Properties predicted by machine learning for materials that may not exist (not calculations):

Q: What does ML-r2SCAN+rVV10 with HSE06 band edges give for a tin substitutional on antimony in AlSb (remark: further charges may be stable)?
A: The (0/-) level relative to the valence band maximum is 0.25 eV.

Q: What does ML-HSE06 give for a magnesium substitutional on yttrium in LiY3Si2O8F2 (C2/c) (remark: further charges may be stable)?
A: The (0/-) level relative to the valence band maximum is 0.88 eV.

Q: What does ML-r2SCAN with HSE06 band edges give for a native nitrogen interstitial in Zn2AlPN4 (I-4) (remark: further charges may be stable)?
A: The (0/-) level relative to the valence band maximum is 2.92 eV.

Q: What does ML-r2SCAN with HSE06 band edges give for a native carbon interstitial in MgCN2 (Cmcm) (remark: further charges may be stable)?
A: The (0/-) level relative to the valence band maximum is 3.19 eV.

Q: What does ML-HSE06 give for F on O's site in SrO2 (C2/c) (remark: further charges may be stable)?
A: The (0/-) level relative to the valence band maximum is 1.67 eV.

Task: estimate the ML-r²SCAN result for O vacancy in Sb2O3 (C2/m) (remark: further charges may be stable).
Answer: (0/-) level relative to the valence band maximum 2.66 eV

Q: What does ML-r2SCAN+rVV10 with HSE06 band edges give for an antimony substitutional on tungsten in ordered W0.5Mo0.5Se2 (P-6m2) (remark: further charges may be stable)?
A: The (0/-) level relative to the valence band maximum is 0.67 eV.

Q: What does ML-DD-RSH-CAM give for a titanium substitutional on tungsten in Ag4WO5 (P-1) (remark: further charges may be stable)?
A: The (0/-) level relative to the valence band maximum is 0.89 eV.

Q: What does ML-r2SCAN with HSE06 band edges give for lithium on the indium site in Li3In7P8 (I-4m2) (remark: further charges may be stable)?
A: The (0/-) level relative to the valence band maximum is 0.16 eV.

Q: What does ML-HSE06 give for a gallium substitutional on silicon in RuSi (P213) (remark: further charges may be stable)?
A: The (0/-) level relative to the valence band maximum is 0.00 eV.

Q: What does ML-r2SCAN+rVV10 with HSE06 band edges give for a nitrogen substitutional on sulfur in Ga2TeS4 (I4/m) (remark: further charges may be stable)?
A: The (0/-) level relative to the valence band maximum is 0.59 eV.

Task: estimate the ML-HSE06 result for interstitial Cu in YMo2SbO9 (C2/c) (remark: further charges may be stable).
Answer: (0/-) level relative to the valence band maximum 3.81 eV

Q: What does ML-r2SCAN+rVV10 with HSE06 band edges give for a phosphorus substitutional on sulfur in BaAg2SnTeS3 (P1) (remark: further charges may be stable)?
A: The (0/-) level relative to the valence band maximum is 0.11 eV.

Task: estimate the ML-DD-RSH-CAM result for a lithium substitutional on zinc in ZnBeGe2N4 (I-4) (remark: further charges may be stable).
Answer: (0/-) level relative to the valence band maximum 0.93 eV

Task: estimate the ML-r2SCAN with HSE06 band edges result for a chlorine substitutional on oxygen in Li2O2 (Pnnm) (remark: further charges may be stable).
Answer: (0/-) level relative to the valence band maximum 2.36 eV

Task: estimate the ML-DD-RSH-CAM result for Cl vacancy in Cs2KErCl6 (Fm-3m) (remark: further charges may be stable; 4f levels left out).
Answer: (0/-) level relative to the valence band maximum 7.56 eV

Task: estimate the ML-HSE06 result for N on O's site in Ag2PO3F (C2/c) (remark: further charges may be stable).
Answer: (0/-) level relative to the valence band maximum 1.32 eV

Task: estimate the ML-DD-RSH-CAM result for a vacancy on the tellurium sublattice in ordered Mg0.75Cd0.25Te (P-43m) (remark: further charges may be stable).
Answer: (0/-) level relative to the valence band maximum 2.99 eV

Task: estimate the ML-HSE06 result for N vacancy in Zn(N3)2 (P21/c) (remark: further charges may be stable).
Answer: (0/-) level relative to the valence band maximum 4.08 eV

Q: What does ML-HSE06 give for germanium on the oxygen site in Ba3GeO (Pnma) (remark: further charges may be stable)?
A: The (0/-) level relative to the valence band maximum is 0.35 eV.

Task: estimate the ML-r2SCAN with HSE06 band edges result for an aluminum substitutional on titanium in Ti3O3N2 (Cm) (remark: further charges may be stable).
Answer: (0/-) level relative to the valence band maximum 0.43 eV

Q: What does ML-HSE06 give for lanthanum on the copper site in LaCu2InO5 (P-1) (remark: further charges may be stable)?
A: The (0/-) level relative to the valence band maximum is 2.44 eV.

Q: What does ML-HSE06 give for N on S's site in Ba(SCN)2 (C2/c) (remark: further charges may be stable)?
A: The (0/-) level relative to the valence band maximum is 1.82 eV.

Q: What does ML-r2SCAN with HSE06 band edges give for a manganese substitutional on gallium in Ga4TiO8 (C2/m) (remark: further charges may be stable)?
A: The (0/-) level relative to the valence band maximum is 2.99 eV.

Q: What does ML-DD-RSH-CAM give for Li on Sr's site in Sr2VN3 (Cmcm) (remark: further charges may be stable)?
A: The (0/-) level relative to the valence band maximum is 0.40 eV.

Task: estimate the ML-r2SCAN+rVV10 with HSE06 band edges result for a lithium substitutional on magnesium in ordered Cd0.875Mg0.125Te (F-43m) (remark: further charges may be stable).
Answer: (0/-) level relative to the valence band maximum 0.08 eV

Task: estimate the ML-HSE06 result for an antimony substitutional on tin in Cu6Zn3Sn3Se4S8 (Cm) (remark: further charges may be stable).
Answer: (0/-) level relative to the valence band maximum 0.83 eV

Q: What does ML-r2SCAN+rVV10 with HSE06 band edges give for a magnesium substitutional on mercury in Rb8PaHg3Br13Cl5 (R3m) (remark: further charges may be stable)?
A: The (0/-) level relative to the valence band maximum is 2.40 eV.

Q: What does ML-HSE06 give for a nitrogen substitutional on sulfur in GeSeS (P21/c) (remark: further charges may be stable)?
A: The (0/-) level relative to the valence band maximum is 0.94 eV.

Task: estimate the ML-r2SCAN+rVV10 with HSE06 band edges result for an iron substitutional on manganese in ZnMnGa4S8 (C2) (remark: further charges may be stable).
Answer: (0/-) level relative to the valence band maximum 2.84 eV

Task: estimate the ML-r2SCAN with HSE06 band edges result for a carbon substitutional on phosphorus in ordered CdSn0.5Ge0.5P2 (I-4) (remark: further charges may be stable).
Answer: (0/-) level relative to the valence band maximum 0.04 eV